| Compound | Functional | Remark | Result |
|---|---|---|---|
| β-(Al0.375Ga0.625)2O3/β-Al0.5In0.5GaO3 heterojunction, strained to β-Ga2O3 (010) | an ML model of a dielectric-dependent hybrid with spin–orbit coupling | this method failed a lab check | Ec(β-Al0.5In0.5GaO3) - Ec(β-Al0.75Ga1.25O3) -0.9 eV |
| β-Al0.5In0.25Ga1.25O3/β-(Al0.25Ga0.75)2O3 heterojunction, strained to β-AlIn0.25Ga0.75O3 (001) | an ML model of a dielectric-dependent hybrid with spin–orbit coupling | this method failed a lab check | Ec(β-Al0.5Ga1.5O3) - Ec(β-Al0.5In0.25Ga1.25O3) 0.2 eV |
| PbSn0.25Ti0.75O3/LaScO3 on Ca0.5Pb0.5HfO3(001) | an ML model of a dielectric-dependent hybrid with spin–orbit coupling | this method failed a lab check | Ec(LaScO3) - Ec(PbSn0.25Ti0.75O3) 2.8 eV |
| PbZr0.75Sn0.25O3/La0.5Y0.5LuO3 heterojunction, strained to SrHf0.75Ti0.25O3 (001) | an ML model of a dielectric-dependent hybrid with spin–orbit coupling | this method failed a lab check | Ec(La0.5Y0.5LuO3) - Ec(PbZr0.75Sn0.25O3) 3.2 eV |
| PbZr0.25Ti0.75O3/YScO3 heterojunction, strained to LaScO3 (001) | an ML model of a dielectric-dependent hybrid with spin–orbit coupling | this method failed a lab check | Ec(YScO3) - Ec(PbZr0.25Ti0.75O3) 3.0 eV |
| K0.5Na0.5TaO3/PbTiO3 heterojunction, strained to Ba0.5Sr0.5HfO3 (001) | an ML model of a dielectric-dependent hybrid with spin–orbit coupling | this method failed a lab check | Ec(PbTiO3) - Ec(K0.5Na0.5TaO3) -0.4 eV |
| PbHf0.25Sn0.75O3/KNbO3 heterojunction, strained to BaSn0.5Ge0.5O3 (001) | an ML model of a dielectric-dependent hybrid with spin–orbit coupling | this method failed a lab check | Ec(KNbO3) - Ec(PbHf0.25Sn0.75O3) -1.1 eV |
| BiScO3/Ba0.5Pb0.5Zr0.75Ge0.25O3 heterojunction, strained to Ba0.5Pb0.5Hf0.25Sn0.75O3 (001) | an ML model of a dielectric-dependent hybrid with spin–orbit coupling | this method failed a lab check | Ec(Ba0.5Pb0.5Zr0.75Ge0.25O3) - Ec(BiScO3) 0.9 eV |
| β-Al0.5In0.5GaO3/β-Al1.5In0.25Ga0.25O3 heterojunction, strained to β-Al0.5In0.5GaO3 (−201) | an ML model of a dielectric-dependent hybrid with spin–orbit coupling | this method failed a lab check | Ec(β-Al1.5In0.25Ga0.25O3) - Ec(β-Al0.5In0.5GaO3) 0.7 eV |
| NaTaO3/LaGaO3 heterojunction, strained to K0.5Ag0.5NbO3 (001) | an ML model of a dielectric-dependent hybrid with spin–orbit coupling | this method failed a lab check | Ec(LaGaO3) - Ec(NaTaO3) 1.5 eV |
| β-AlIn0.25Ga0.75O3/β-Al0.5In0.25Ga1.25O3 heterojunction, strained to β-AlGaO3 (010) | an ML model of a dielectric-dependent hybrid with spin–orbit coupling | this method failed a lab check | Ec(β-Al0.5In0.25Ga1.25O3) - Ec(β-AlIn0.25Ga0.75O3) -0.4 eV |
| SrHfO3/PbTi0.25Ge0.75O3 heterojunction, strained to Ba0.5Sr0.5ZrO3 (001) | an ML model of a dielectric-dependent hybrid with spin–orbit coupling | this method failed a lab check | Ec(PbTi0.25Ge0.75O3) - Ec(SrHfO3) -2.7 eV |
| β-(In0.25Ga0.75)2O3/β-Al0.5In0.5GaO3 heterojunction, strained to β-Al1.5Ga0.5O3 (010) | an ML model of a dielectric-dependent hybrid with spin–orbit coupling | this method failed a lab check | Ec(β-Al0.5In0.5GaO3) - Ec(β-In0.5Ga1.5O3) 0.4 eV |
| β-(Al0.125Sc0.875)2O3/β-(Al0.625Ga0.375)2Te3 heterojunction, strained to β-Al0.75Ga1.25O3 (001) | an ML model of a dielectric-dependent hybrid with spin–orbit coupling | this method failed a lab check | Ec(β-Al1.25Ga0.75Te3) - Ec(β-Al0.25Sc1.75O3) -1.3 eV |
| LaScO3/KNb0.75Sb0.25O3 heterojunction, strained to SrTiO3 (001) | an ML model of a dielectric-dependent hybrid with spin–orbit coupling | this method failed a lab check | Ec(KNb0.75Sb0.25O3) - Ec(LaScO3) -3.3 eV |
| BaTiO3/Ba0.5Ca0.5HfO3 on KTa0.5Nb0.5O3(001) | an ML model of a dielectric-dependent hybrid with spin–orbit coupling | this method failed a lab check | Ec(Ba0.5Ca0.5HfO3) - Ec(BaTiO3) 2.1 eV |
| β-AlIn0.25Ga0.75O3/β-Al1.25In0.25Ga0.5O3 heterojunction, strained to β-Al0.75Ga1.25O3 (001) | an ML model of a dielectric-dependent hybrid with spin–orbit coupling | this method failed a lab check | Ec(β-Al1.25In0.25Ga0.5O3) - Ec(β-AlIn0.25Ga0.75O3) 0.1 eV |
| β-AlIn0.25Ga0.75O3/β-Al0.5In0.25Ga1.25O3 on β-Al0.5Ga1.5O3(001) | an ML model of a dielectric-dependent hybrid with spin–orbit coupling | this method failed a lab check | Ec(β-Al0.5In0.25Ga1.25O3) - Ec(β-AlIn0.25Ga0.75O3) -0.4 eV |
| β-(Al0.375Ga0.625)2O3/β-Al0.75In0.5Ga0.75O3 heterojunction, strained to β-Al1.25In0.5Ga0.25O3 (010) | an ML model of a dielectric-dependent hybrid with spin–orbit coupling | this method failed a lab check | Ec(β-Al0.75In0.5Ga0.75O3) - Ec(β-Al0.75Ga1.25O3) -0.8 eV |
| Ba0.5Sr0.5TiO3/LaAl0.75Lu0.25O3 heterojunction, strained to SrZr0.5Hf0.5O3 (001) | an ML model of a dielectric-dependent hybrid with spin–orbit coupling | this method failed a lab check | Ec(LaAl0.75Lu0.25O3) - Ec(Ba0.5Sr0.5TiO3) 2.6 eV |
| β-Al0.5In0.5GaO3/β-Al0.25Ga1.75O3 on β-Al1.5In0.25Ga0.25O3(001) | an ML model of a dielectric-dependent hybrid with spin–orbit coupling | this method failed a lab check | Ec(β-Al0.25Ga1.75O3) - Ec(β-Al0.5In0.5GaO3) 0.3 eV |
| β-AlGaO3/β-(Al0.375Ga0.625)2O3 heterojunction, strained to β-Al1.25In0.25Ga0.5O3 (001) | an ML model of a dielectric-dependent hybrid with spin–orbit coupling | this method failed a lab check | Ec(β-Al0.75Ga1.25O3) - Ec(β-AlGaO3) -0.3 eV |
| CaGeO3/Ca0.5Pb0.5SnO3 heterojunction, strained to KTaO3 (001) | an ML model of a dielectric-dependent hybrid with spin–orbit coupling | this method failed a lab check | Ec(Ca0.5Pb0.5SnO3) - Ec(CaGeO3) 0.9 eV |
| β-(Al0.625Ga0.375)2O3/β-(Al0.75Ga0.25)2O3 heterojunction, strained to β-Al0.5Ga1.5O3 (−201) | an ML model of a dielectric-dependent hybrid with spin–orbit coupling | this method failed a lab check | Ec(β-Al1.5Ga0.5O3) - Ec(β-Al1.25Ga0.75O3) 0.2 eV |
| β-AlGaO3/β-(Al0.375Ga0.625)2O3 heterojunction, strained to β-Al1.25Ga0.75O3 (001) | an ML model of a dielectric-dependent hybrid with spin–orbit coupling | this method failed a lab check | Ec(β-Al0.75Ga1.25O3) - Ec(β-AlGaO3) -0.3 eV |
| SrZr0.25Sn0.75O3/Ba0.5Ca0.5Hf0.75Ge0.25O3 heterojunction, strained to SrSnO3 (001) | an ML model of a dielectric-dependent hybrid with spin–orbit coupling | this method failed a lab check | Ec(Ba0.5Ca0.5Hf0.75Ge0.25O3) - Ec(SrZr0.25Sn0.75O3) 1.0 eV |
| LaGa0.75Sc0.25O3/AgNbO3 heterojunction, strained to SrTiO3 (001) | an ML model of a dielectric-dependent hybrid with spin–orbit coupling | this method failed a lab check | Ec(AgNbO3) - Ec(LaGa0.75Sc0.25O3) -3.4 eV |
| PbSn0.25Ti0.75O3/LaAl0.75Sc0.25O3 heterojunction, strained to SrTiO3 (001) | an ML model of a dielectric-dependent hybrid with spin–orbit coupling | this method failed a lab check | Ec(LaAl0.75Sc0.25O3) - Ec(PbSn0.25Ti0.75O3) 2.5 eV |
| BaSn0.75Ti0.25O3/BaZrO3 heterojunction, strained to BiScO3 (001) | an ML model of a dielectric-dependent hybrid with spin–orbit coupling | this method failed a lab check | Ec(BaZrO3) - Ec(BaSn0.75Ti0.25O3) 0.7 eV |
| SrHf0.75Ti0.25O3/NaTa0.5Sb0.5O3 on K0.5Na0.5TaO3(001) | an ML model of a dielectric-dependent hybrid with spin–orbit coupling | this method failed a lab check | Ec(NaTa0.5Sb0.5O3) - Ec(SrHf0.75Ti0.25O3) -0.2 eV |
| PbSnO3/SrHf0.5Sn0.5O3 on SrTiO3(001) | an ML model of a dielectric-dependent hybrid with spin–orbit coupling | this method failed a lab check | Ec(SrHf0.5Sn0.5O3) - Ec(PbSnO3) 2.7 eV |
| SrZr0.75Sn0.25O3/PbZrO3 heterojunction, strained to SrZr0.75Sn0.25O3 (001) | an ML model of a dielectric-dependent hybrid with spin–orbit coupling | this method failed a lab check | Ec(PbZrO3) - Ec(SrZr0.75Sn0.25O3) -1.4 eV |